Machine-learning estimates, not calculations

1. polar orthorhombic hafnium oxide (Pca2$_1$), potassium–manganese complex (K$_\text{i}$–Mn$_\text{i}$): ML-HSE06 (remark: shallow levels aren't counted) double donor level (+/2+) above E$_v$ 3.52 eV